Surrogate-model predictions

Crystal	Functional	Remark	Work of separation [J/m²]
Fd-3m YPt2(111) on R-3m Bi2Se3(0001)	ML-predicted r2SCAN+rVV10	this method failed a lab check: work of separation	1.97
P-3m1 ZrTe2(0001) on P63mc CdS(10-10)	ML-predicted r2SCAN+rVV10	this method failed a lab check: work of separation	0.33
Ibam SiS2(010) on I4mm Pb2ZrTiO6(100) [perovskite (110)]	ML-predicted r2SCAN+rVV10	-	0.31
aluminum(100) on palladium monosilicide (101)	ML-predicted r2SCAN+rVV10	-	2.32